Learned estimates of DFT results for known or invented materials (not simulated directly).

When a two-layer PdCl2 slab is calculated with ML-r2SCAN+rVV10 (remark: this method failed a lab check), the interfacial work of separation is 0.26 J/m2.
We ran ML-DFT-PBEsol on V12CoRu7Rh4 (space group Pmmm) and found that its shear modulus is 97 GPa.